# Estimates from a network trained on simulations for possibly hypothetical materials (not calculations)

melt-quenched amorphous 45.9Al2O3·49.6SiO2·4.5Y2O3 / ML-DFT-r2SCAN (remark: a learned potential made the glass) / estimated energy gap including band tails: 4.4 eV